Surrogate-model predictions

Within surrogate HSE06, Ti occupying one Hf site immediately neighbouring the W_Hf substitutional defect in monoclinic HfO2 (remark: shallow levels aren't counted) is found to have a transition level above valence band (0/-1) of 3.81 eV.
The first-neighbour pair formed by one Te atom in place of a host O atom and a single H interstitial in monoclinic ZrO2 was studied in ML-HSE06, where its binding energy (positive if they attract) (Te_O(+2) + H_i(+1) → Te_O–H_i(+3)) equals 0.14 eV.
P(O) diffusing via V(O) in charge state +1 in HfSiO4 in I41/amd (zircon-type) was studied in ML-HSE06, where its migration barrier equals 2.51 eV.
Within ML-estimated HSE06, substitutional Sc on the Ga sublattice beside La at a Ga site in wurtzite GaN in P63mc (remark: shallow levels aren't counted) is found to have a ε(+1/0) − E_V of 0.23 eV.
Within estimated HSE06, N on the Si site paired with a Si vacancy [0] in 4H-SiC is found to have a migration energy of 7.06 eV.
Fe at a Hf site paired with a La_Zr substitution in HfZrO4 in Pc (an ordered alloy) was studied in estimated HSE06, where its energy gain upon Fe_Hf(-2) + La_Zr(-1) → Fe_Hf–La_Zr(-3) equals -0.05 eV.
The +1 state of mobile interstitial W in α-Al2O3 was studied in ML-r2SCAN, where its kinetic barrier to long-range diffusion equals 2.81 eV.
The nearest-neighbour pair of Sc at a site normally held by Al and Te occupying one N site in wurtzite AlN in P63mc was studied in ML-HSE06, where its association energy for Sc_Al(0) + Te_N(0) → Sc_Al–Te_N(0) equals 0.54 eV.
Within ML-estimated HSE06, Br on interstitial sites carrying total charge -1 in silicon is found to have a rate-limiting migration barrier of 1.23 eV.
Within estimated HSE06, the nickel interstitial next to the vanadium interstitial in rhombohedral AlLaO3 in R-3c is found to have a binding energy (positive if they attract) (between neutral defects) of 0.7 eV.